Rough figures, taken from calculations and perturbed at random

Compound & Case & Method & Result \\
\hline
m-HfO2 & C_O-Y_Hf pair & approximate HSE06 & +3/+2 level, VBM-referenced 2.83 eV \\
wurtzite GaN & substitutional C on the Ga site next to one H atom in an interstitial position & approximate HSE06 & +2/0 level relative to the VBM 2.17 eV \\